amorphous Si80Ti16N4 oxide; ML-r²SCAN with HSE06's shift (remark: a learned potential made the glass; this method failed a lab check); estimated Tauc gap 4.88 eV
amorphous SbSeS (atomic ratio Sb:Se:S = 7:67:26); ML-r²SCAN with HSE06's shift (remark: a learned potential made the glass; this method failed a lab check); estimated Tauc gap 1.51 eV